# Properties predicted by machine learning

ML-r²SCAN run on Hf (space group No. 194), isolated Ag solute atom finished: enthalpy of solution from the pure element = 0.45 eV
ML-r²SCAN run on Cr₃Rh₄Sb (space group No. 139) finished: plasma energy = 3.03 eV
ML-r²SCAN run on ZrGe in contact with AlGaAs₂ (110) finished: interfacial energy = 0.61 J/m2
ML-r²SCAN+rVV10 run on Al (111) on Zr-ended orthorhombic perovskite-type SrZrO₃ (010) (remark: this method failed a lab check) finished: work of interfacial separation per unit area = 1.14 J/m2
ML-HSE run on ZrMo₂O₈ (space group No. 164), (01-12) facet, from the bulk band edges finished: IP = 9.80 eV
ML-r²SCAN run on Ga2SnTe (space group I-42d) finished: mean κ_lat at 300 K with no phonon–isotope scattering (r2SCAN phonon BTE) = 9.0 W/m-K
ML-r²SCAN run on SiO₂-B₂O₃-Al₂O₃ glass (17.3 mol% B₂O₃ and 10.9 mol% Al₂O₃, balance SiO₂) (remark: a learned potential made the glass) finished: static dielectric constant ε0 = 4.07
ML-r²SCAN+rVV10 run on Y₂O₃-Sc₂O₃-Ta₂O₅ glass (44 mol% Sc₂O₃ and 11 mol% Ta₂O₅, balance Y₂O₃) (remark: a learned potential made the glass) finished: energy of formation from the elements = -3.73 eV per atom
ML-DD-RSH-CAM run on Tl3TaSe4 (space group Pnma), interstitial H (remark: further charges may be stable) finished: (0/-) CTL above the VBM = 1.45 eV
ML-r²SCAN run on Zr₃Nb₃Mo₂N₁₀ (space group No. 5), (120) facet finished: H adsorption energy (r2SCAN) = -0.80 eV
ML-r²SCAN run on PrZn2Ge2 (space group P-3m1), (10-13) surface finished: workfunction = 4.12 eV
ML-r²SCAN on a learned potential's paths run on SrLa₂O₄ (space group No. 122), oxygen vacancy (V_O) diffusion, ion charge: -2, path: the easiest finished: migration energy = 0.43 eV